Task: estimate the ML-PBEsol result for Mn5Sb3 (space group P4/nmm, #129).
Answer: room-temperature resistivity 99 μΩ·cm

Task: estimate the ML-r²SCAN result for CeThBe4Si4 (space group P4/mmm).
Answer: room-temperature resistivity 25.6 μΩ·cm